Values estimated by a neural network for real and hypothetical materials

ML-HSE06 gives KSbCdBr6 in P-31c, no. 163 an estimated band gap of 3.67 eV.